According to ML-r²SCAN, Ca₂ZrRh₂ (I4/mmm, #139) has a bare plasma frequency ωpl of 3.30 eV.
According to ML-r²SCAN, Ti₃Ta₇ (C2/m, #12) has a bare plasma frequency ωpl of 4.56 eV.
According to ML-r²SCAN, Hf2Zr3Al (R-3m) has a bare plasma frequency ωpl of 3.28 eV.
According to ML-r²SCAN+rVV10, Sr₃AlBi (C2/m, #12) has a bare plasma frequency ωpl of 1.48 eV.
According to ML-r²SCAN, AcGa₂S₄ (R3̄m, #166) has an unscreened plasma frequency ωp from the r²SCAN functional of 2.71 eV.
At the ML-r²SCAN level, Y6Sc5In9GaIr6 (Pmmm) shows a bare plasma frequency ωpl of 2.88 eV.
According to ML-r²SCAN+D4, from the Fermi surface, MnAs₅ (Cmcm, #63) has an average plasma frequency of 3.32 eV.
According to ML-r²SCAN, BaCuAu (P4/nmm, #129) has a bare plasma frequency ωpl of 3.26 eV.